* trigonal ordered Ta13Si10.5Ge1.5C [P3212]: ML-r2SCAN meta-GGA plasma frequency 2.58 eV
* monoclinic V7Cu4Ag [C2/m]: ML-r2SCAN meta-GGA plasma frequency 2.67 eV
* Ta24Sn6GePt [Pmmm]: ML-r2SCAN meta-GGA plasma frequency 2.75 eV
* orthorhombic RhCu4Al [Pmna]: ML-r2SCAN meta-GGA plasma frequency 4.95 eV
* monoclinic TiPdCu4 [C2/m]: ML-r2SCAN meta-GGA plasma frequency 3.89 eV
* rhombohedral MgSc4Te4Se [R3m]: ML-r2SCAN+rVV10 plasma frequency 1.97 eV
* HgIn2SnP4 [P4/mmm]: ML-r2SCAN meta-GGA plasma frequency 3.31 eV
* cubic Sn6Mg2Ir [Fm-3m]: ML-r2SCAN meta-GGA plasma frequency 4.51 eV